Estimated by a model fitted to DFT

We ran surrogate r2SCAN+rVV10 on F$\bar{4}$3m AlP(110) with a P2$_{1}$/c NdS$_{2}$(010) overlayer and found that its work of separation (WoS) is 0.86 J m-2.